Estimates for ideal, clean interfaces

estimated r²SCAN+rVV10 predicts that tetragonal Cu2ZnSnSe4 (100)/cubic NaCl (100) has a work of separation (WoS) of 0.16 J m⁻².